# Learned estimates of DFT results for materials that may not exist

Calculations on tetragonal Mn2PdPt (I4/mmm) with ML-r2SCAN (remark: without LO-TO splitting) yield a highest zone-center phonon of 227 cm⁻¹. Calculations on cubic Ga3VSe4 (P-43m) with ML-r2SCAN (remark: without LO-TO splitting) yield a highest zone-center phonon of 304 cm⁻¹. Calculations on tetragonal Np2IBr7F2 (I4/m) with ML-r2SCAN+rVV10 (remark: without LO-TO splitting) yield a highest zone-center phonon of 348 cm⁻¹. Calculations on monoclinic ZnSnSiO5 (C2/c) with ML-r2SCANh (remark: without LO-TO splitting) yield a highest zone-center phonon of 1003 cm⁻¹.